Estimates from a network trained on simulations for materials that may not exist (not first-principles results)

[ML-r²SCAN+U] Mg₇Mn(GaO₃)₆ in R-3, rhombohedral: m* of holes parallel to the (001) plane = 7.5 m0
[ML-r²SCAN] BaIn₄Ti₂₂Tc₂₄ in P4/mmm, tetragonal: density ρ = 8.16 g/cm³